# Learned estimates of DFT results for real and hypothetical materials (not calculations)

ML-HSE run on γ-Ca₂GeO₄, antimony dopant on a germanium site (remark: further charges may be stable) finished: (0/+1) charge transition level above the VBM = 3.6 eV
ML-r²SCAN run on rhombohedral MgTi₃C₂As₂ [R3̄m] finished: shear modulus = 78 GPa